Neural-network predictions for known or invented materials (not simulated directly).

We ran ML-r²SCAN+rVV10 on the ZrSi2(001) [Cmcm]/Fe2B(101) [I4/mcm] interface (remark: this method failed a lab check) and found that its interface separation energy is 3.4 J m-2.
We ran ML-r²SCAN+rVV10 on a learned potential's paths on vacancy-mediated O self-diffusion in BaGa4O7 (space group P-31c, No. 163) (ion charge: -2, path: the easiest) and found that its migration energy barrier is 0.8 eV.
When Fr2TaSBr5 (space group I4mm, No. 107) is calculated with ML-r²SCAN+rVV10, the hole eff. mass is 2.0 m_e.
When a MoS2(0001) [P6_3/mmc]/CuAlS2(101) [I-42d] stack, coincidence cell 2 is calculated with ML-r²SCAN+rVV10 with HSE06 band edges, the valence band offset E_v(MoS2) − E_v(CuAlS2) is 0.2 eV.
When the ZnGaAl(011) surface (space group Pmmn, No. 59) is calculated with an ML model of the study of adsorption in HSE06+D4 (starting from r²SCAN's structures), the CO adsorption energy (HSE06+D4) is -0.5 eV.
We ran ML-r²SCAN+rVV10 on a-Ti0.63Zn0.37O1.63 (remark: a learned potential made the glass) and found that its per-atom formation energy is -2.8 eV per atom.
We ran ML-r²SCAN+rVV10 on a-Zn0.47In0.36Sn0.17O1.35 (remark: a learned potential made the glass) and found that its elastic modulus is 107 GPa.
We ran ML-HSE06 on BeZnTe2 (space group P3m1, No. 156) and found that its optical dielectric constant is 7.0.
When Ca8Mg3NiH6SeO3 (space group Cc, No. 9) is calculated with ML-HSE06, the estimated band gap E_g is 1.7 eV.
When RuRh2Pt (space group Fmmm) is calculated with ML-r2SCAN, the estimated band gap E_g is 0.0 eV.
We ran ML-r²SCAN+rVV10 on CaScY2Te4 (space group P2/m) and found that its formation energy is -1.6 eV per atom.
We ran an ML model of the study of adsorption in HSE06 (starting from r²SCAN's structures) on the (001) surface of YbNbSi (space group P4/nmm) and found that its S adsorption energy (HSE06) is -2.4 eV.
When the Hf2Sb2H(001) surface (space group P-4m2, No. 115) is calculated with ML-RPBE, the ΔE_ads(OH) at the RPBE level is -0.2 eV.
When the KSmS2(10-11) [R-3m]/MoO3(100) [Pnma] interface is calculated with ML-r²SCAN+rVV10 (remark: this method failed a lab check), the interface separation energy is 0.4 J m-2.
We ran an ML model of the study of adsorption in HSE06+D4 (starting from r²SCAN's structures) on the TiGa(10-10) surface (space group P6_3/mmc, No. 194) and found that its adsorption energy ΔE_H calculated with HSE06+D4 is -0.7 eV.
We ran ML-r2SCAN on a neutral Sr vacancy in SrPdPtP (space group Imm2) (Sr-rich) and found that its E_form is 4.0 eV.
When the MnNb4C4(001) surface (space group I4/m, No. 87) is calculated with ML-r2SCAN, the E_ads of CO (r2SCAN) is -2.2 eV.
When a single S ↔ Se site swap in ordered SiSe0.5S1.5 (space group Cm, No. 8) (charge: 0) is calculated with ML-r²SCAN+rVV10, the antisite pair formation energy (nearby sites) is 0.0 eV.
When 4H-SiC with an a-Ta0.6Ga0.4O2.1 overlayer is calculated with ML-r²SCAN with hybrid band edges (remark: a learned potential made the glass; this method failed a lab check), the conduction band offset E_c(Ta0.6Ga0.4O2.1) − E_c(4H-SiC) is 0.5 eV.
We ran ML-r2SCAN on CdGa2S4 (space group I-42m) and found that its electron effective mass is 0.23 m_e.
When the Sr3GeO(010) [Pnma]/MnF2(100) [P4_2/mnm] interface is calculated with ML-r²SCAN+rVV10 (remark: this method failed a lab check), the interface separation energy is 1.5 J m-2.
When La2Pt3Rh3Se10S (space group R3m, No. 160) is calculated with ML-r²SCAN+rVV10, the bulk modulus B is 95 GPa.
We ran ML-r2SCAN on NiCuSi2 (space group P4_2/nmc, No. 137) and found that its Drude plasma energy ħΩ_p is 5.6 eV.
We ran ML-HSE06 with spin–orbit coupling on an In0.5Ga0.5As/Al0.1875Ga0.8125As0.0625Sb0.9375 heterostructure on a (001) In0.4375Al0.5625P substrate (remark: this method failed a lab check) and found that its conduction band offset E_c(Al0.1875Ga0.8125As0.0625Sb0.9375) − E_c(In0.5Ga0.5As) is 0.5 eV.
We ran ML-r2SCAN on BaMgSe2 (space group P4/nmm) and found that its formation energy is -1.9 eV per atom.
We ran ML-r2SCAN on SrMg4Pt2 (space group P42/mnm) and found that its Drude plasma energy ħΩ_p is 4.8 eV.
When TiC(100) [Fm-3m] on CuInTe2(001) [I-42d] is calculated with ML-r²SCAN+rVV10 with HSE06 band edges (remark: this method failed a lab check), the electron barrier height is 0.5 eV.
We ran ML-PBEsol on Ta4C3 (space group P3, No. 143) and found that its shear modulus G is 171 GPa.
When La incorporated on the Se sublattice in Ba2SiSe4 (space group P2_1/m, No. 11) (optimal growth conditions for forming the defect) is calculated with ML-r²SCAN+rVV10 with HSE06 band edges (remark: further charges may be stable), the defect formation energy at mid-gap is 3.7 eV.
When spinel-type ZnGa2O4(001) covered by NiAl(110) is calculated with ML-r²SCAN+rVV10 with HSE06 band edges, the electron barrier height is 0.6 eV.
We ran ML-r²SCAN+rVV10 on CuPuI6 (space group C2/m) and found that its electron effective mass is 3 m_e.
We ran ML-r²SCAN+rVV10 with HSE06 band edges on WSSe monolayer (Se side down) supported on Cu3Au(111) (remark: this method failed a lab check) and found that its electron barrier height is 0.9 eV.